compound  symmetry  functional  resistivity ρ at 300 K [micro-ohm cm]
Nd3GaC3  Pmma  ML-r2SCAN  56